Neural-network predictions for materials that may not exist (not calculations):

- amorphous Mg86As9Y5 oxide: ML-r²SCAN (remark: a learned potential made the glass) E_form -2.7 eV atom⁻¹
- Y2HfMg3Os6O23 (P-31m, trigonal), neutral oxygen-site vacancy (V_O), O-rich growth conditions: ML-r²SCAN ΔEf 3.7 eV
- Mo(110) on Pb-ended PbTiO3(100) (tetragonal perovskite structure): ML-r2SCAN+rVV10 with HSE06 band edges electron barrier height 0.7 eV
- Ag(100)/monolayer GeS contact: ML-r2SCAN+rVV10 with HSE06 band edges (remark: this method failed a lab check) electron barrier height 0.8 eV
- bilayer InOBr: ML-r2SCAN+rVV10 (remark: this method failed a lab check) work of separation W_sep 0.21 J/m²
- ScMnZnTeAuS3 (Cm, monoclinic), (010) surface: ML-r2SCAN+rVV10 ionisation energy 5.5 eV
- In0.375Ga0.625As0.8125P0.1875/Zn0.4375Cd0.5625S0.6875Se0.3125 on GaAs(001): ML-HSE06+SOC (remark: this method failed a lab check) valence-band edge of In0.375Ga0.625As0.8125P0.1875 above that of Zn0.4375Cd0.5625S0.6875Se0.3125 1.2 eV
- Ba4TaMn2NbO12 (P4/mmm, tetragonal): ML-r²SCAN formation energy from the elements -3.0 eV atom⁻¹
- P42/mnm IrO2(100) on P63/mmc InSe(0001): ML-r2SCAN+rVV10 (remark: this method failed a lab check) W_sep 0.4 J/m²
- Ca4Mg4Se7S (P21, monoclinic): ML-r²SCAN shear modulus 32 GPa
- amorphous Te-Si-As-Se (26 at.% Si, 7 at.% As and 3 at.% Se, balance Te): ML-r²SCAN (remark: a learned potential made the glass) zero-frequency dielectric constant 13
- LiAuS2 (P63/mmc, hexagonal): ML-r²SCAN formation energy from the elements -0.6 eV atom⁻¹